Estimates for ideal, clean interfaces

Crystal	Functional	Remark	Work of separation [J/m2]
tetragonal Rb₂CaH₄(001)/cubic lead telluride (110)	surrogate r²SCAN+rVV10	-	0.28
Fm-3m Ag(111) on R-3m B(10-11)	surrogate r²SCAN+rVV10	this method failed a lab check: work of separation	2.39
hexagonal molybdenum mononitride (101̄0)/hexagonal LiPd(101̄0)	surrogate r²SCAN+rVV10	-	2.76
pyrochlore bismuth ruthenate (100)/CrB-type nickel monoboride (110)	surrogate r²SCAN+rVV10	-	1.88
tetragonal Nb₅Te₄(110)/tetragonal TiGa₃(001)	surrogate r²SCAN+rVV10	-	1.58
trigonal zirconium ditelluride (0001)/hexagonal lanthanum(0001)	surrogate r²SCAN+rVV10	-	1.89
cubic iron(110)/β-Ta₂N(101̄0)	surrogate r²SCAN+rVV10	-	3.99
P4/mmm SrNb4O6(001) on Pm-3m BaZrO3(100)	surrogate r²SCAN+rVV10	this method failed a lab check: work of separation	2.7
tetragonal Mo₃B₂(100)/tetragonal iron trigallide (001)	surrogate r²SCAN+rVV10	this method failed a lab check: work of separation	4.26
P21/m TaSe3(10-1) on R-3m Pt3Te4(0001)	surrogate r²SCAN+rVV10	-	0.3
tetragonal Zr₃Te(100)/orthorhombic Sr₃P₄(110)	surrogate r²SCAN+rVV10	this method failed a lab check: work of separation	1.99
trigonal BaMg₂Sb₂(0001)/cubic barium zirconate (110)	surrogate r²SCAN+rVV10	-	1
L21 Co₂MnGe(110)/α-Th(110)	surrogate r²SCAN+rVV10	-	3.21
γ′-Cu₃Al(021)/tetragonal tin(110)	surrogate r²SCAN+rVV10	-	1.84
α-NdB₃O₆(101̄)/tetragonal barium tungstate (001)	surrogate r²SCAN+rVV10	-	0.83
I4/mcm Nb5Si3(110) on Pbcn W2C(010)	surrogate r²SCAN+rVV10	-	5.84
cubic cobalt disilicide (111)/scheelite-type CaZnF₄(112)	surrogate r²SCAN+rVV10	this method failed a lab check: work of separation	1.06
hexagonal molybdenum monocarbide (112̄0)/rhombohedral nickel carbide (011̄2)	surrogate r²SCAN+rVV10	-	4.16
Pm-3m VIr3(100) on Fm-3m Ir(110)	surrogate r²SCAN+rVV10	-	6.31
cubic ScPd₃(110)/cubic SrHg(110)	surrogate r²SCAN+rVV10	-	2.88
lanthanum scandate (010) covered by vanadium(110)	surrogate r²SCAN+rVV10	this method failed a lab check: a work of adhesion's change between two substrates	2.21
α-W(100)/tetragonal MnGa(001)	surrogate r²SCAN+rVV10	-	4.9
trigonal silicon nitride (101̄0)/β-Mg₂Si(110)	surrogate r²SCAN+rVV10	-	1.99
vanadium monoboride (101) covered by copper(001)	surrogate r²SCAN+rVV10	this method has passed no lab check, and failed one on pairs that react	3.45
hexagonal YGa₂(112̄0)/rhombohedral PdCoO₂(011̄2)	surrogate r²SCAN+rVV10	-	2.53
rutile iridium oxide (100)/hexagonal Ta₃AlC₂(0001)	surrogate r²SCAN+rVV10	-	5.48
I4/mmm Sr2ZnN2(001) on Fm-3m MnSe(100)	surrogate r²SCAN+rVV10	-	1.36
Pm-3m HoRh(110) on Fd-3m YPt2(111)	surrogate r²SCAN+rVV10	-	3.23
F-43m TiCoSb(110) on Fm-3m NaCl(100)	surrogate r²SCAN+rVV10	-	0.43
cubic TiRu(100)/cubic SrHg(100)	surrogate r²SCAN+rVV10	-	2.34
Pm-3m Ba3SnO(110) on R-3m KLaO2(10-14)	surrogate r²SCAN+rVV10	this method failed a lab check: work of separation	0.49
Cmcm NiB(010) on Fm-3m RbBr(100)	surrogate r²SCAN+rVV10	this method failed a lab check: work of separation	0.37